According to ML-r2SCAN meta-GGA, BaSrCo6Ge5 (I4/mmm) has a small-sphere absorption in water over the 400–700 nm range of 19.2 μm²/μm³. At the ML-r2SCAN meta-GGA level, hexagonal Mg16Ga3SiP3Rh6 (P-6m2) shows a small-sphere absorption in water over the 400–700 nm range of 17.3 μm²/μm³. According to ML-r2SCAN meta-GGA, tetragonal Co2WAl (P4/mmm) has a small-sphere absorption in water over the 400–700 nm range of 11.9 μm²/μm³. According to ML-r2SCAN meta-GGA, tetragonal Ni8Ge2P (I-42m) has a small-sphere absorption in water over the 400–700 nm range of 19.5 μm²/μm³. At the ML-r2SCAN meta-GGA level, InNi4SnPt2 (Cm) shows a small-sphere absorption in water over the 400–700 nm range of 19.1 μm²/μm³. At the ML-r2SCAN meta-GGA level, AgAlTe2O8 (Cmmm) shows a small-sphere absorption in water over the 400–700 nm range of 6.65 μm²/μm³. According to ML-r2SCAN+rVV10, monoclinic La9Cd3Sn4O4 (P2/m) has a small-sphere absorption in water over the 400–700 nm range of 16.8 μm²/μm³. At the ML-r2SCAN meta-GGA level, monoclinic Sr2Ag2Al3 (C2/m) shows a small-sphere absorption in water over the 400–700 nm range of 20.3 μm²/μm³. According to ML-r2SCAN meta-GGA, cubic Mg8Mn6AlGa8Pt2 (Fm-3m) has a small-sphere absorption in water over the 400–700 nm range of 15.5 μm²/μm³. At the ML-r2SCAN meta-GGA level, tetragonal ScNi2Ga5 (I4/mmm) shows a small-sphere absorption in water over the 400–700 nm range of 12.6 μm²/μm³. At the ML-r2SCAN meta-GGA level, hexagonal Na2ZnSi (P6_3/mmc) shows a small-sphere absorption in water over the 400–700 nm range of 10.1 μm²/μm³. According to ML-r2SCAN meta-GGA, C14 ScOs2 has a small-sphere absorption in water over the 400–700 nm range of 10.4 μm²/μm³.